Machine-learning estimates, not calculations

formula & functional & remark & work of separation per unit area [J/m²] \\
\hline
hexagonal PrBr$_3$(10$\bar{1}$1) deposited on tetragonal BiOI(001) & surrogate r2SCAN+rVV10 & - & 0.19 \\
Pm-3m NdCd(111) on R-3 CaSnO3(0001) & surrogate r2SCAN+rVV10 & this method failed a lab check: work of separation & 1.99 \\
hexagonal WC(10$\bar{1}$0) deposited on hexagonal WB$_2$(10$\bar{1}$2) & surrogate r2SCAN+rVV10 & - & 4.19 \\
R3c BiAlO3(11-20) on Fd-3m Si(110) & surrogate r2SCAN+rVV10 & - & 2.6 \\
P6222 NbGe2(0001) on Fm-3m GeTe(111) & surrogate r2SCAN+rVV10 & this method failed a lab check: work of separation & 1.44 \\
monoclinic NbAs$_2$(001) deposited on rhombohedral AlF$_3$(01$\bar{1}$2) & surrogate r2SCAN+rVV10 & this method failed a lab check: work of separation & 0.94 \\
R-3m Bi(0001) on P63/mmc Al5C3N(0001) & surrogate r2SCAN+rVV10 & this method failed a lab check: work of separation & 0.44 \\
orthorhombic TlF$_3$(010) deposited on orthorhombic FeSe$_2$(001) & surrogate r2SCAN+rVV10 & - & 1.44 \\